Every entry in this file is a machine-learned estimate of what the listed functional would return, not a calculated or measured result. Some random noise has been added.

The bulk-to-interface transfer energy (dopant energy at the best interface site minus that in the semiconductor) obtained with ML-r2SCAN for an interface between EuSi2 (ThSi2 type) and Si(001) containing a substitutional Mg atom (remark: an idealized interface) is -3.16 eV.
The value we adopt for the ML-r2SCAN+rVV10 interfacial work of separation of anti-anatase-type Mo2N(001) covered first with an amount of Cr equivalent to 0.81 ML and then with Mo(110) (remark: this method has passed no lab check, and failed one on pairs that react) is 4.95 J/m2.
The defect binding energy (pair and separate parts all uncharged, positive means bound) obtained with ML-HSE06 for one Pt atom in place of a host C atom adjacent to a single W interstitial in C (Fd-3m) is 4.2 eV.
Modelling SiO2 with H at a site normally held by O sitting right next to one S atom in place of a host O atom with ML-HSE06, one finds that the pair stabilization energy (energy saved by combining two neutral defects into a neutral complex) is 0.19 eV.
The ML-r2SCAN prediction for the segregation energy (dopant energy at the best interface site minus that inside the semiconductor) of Ti at an interstitial site at the PtIn2 (relaxed from COD 9009697)/Si(111) interface (remark: an idealized interface) is -2.26 eV.
We consider one F atom in an interstitial position at the interface between WSi2 and Ge(001) (remark: an idealized interface), for which the ML-r2SCAN dopant segregation energy is -1.8 eV.
Note that the ML-HSE06 neutral binding energy (referenced to the two isolated neutral defects, positive if pairing is favoured) for the nearest-neighbour configuration of the O monovacancy and one Ti atom in place of a host Mg atom in MgO is 1.61 eV.
What does ML-HSE06 give for the neutral-pair binding energy of one Ni atom in an interstitial position and Sc substituting for Si in adjacent positions in the Si (Fd-3m) lattice? about 2.13 eV.
Property: binding energy (separated minus paired, all defects neutral); system: a complex of substitutional Se on the O site and the Li_Zr substitutional defect at nearest-neighbour separation in ZrO2 (P21/c); ML-HSE06 value: 3.1 eV.
According to ML-r2SCAN, the relaxed separation work (lower of the values for leaving the impurity on the film or on the substrate) for the Ru(0001)/CrB-type TaB(111) interface after the addition of an amount of B equivalent to 0.60 ML (remark: not checked against measurements) equals about 4.4 J/m2.
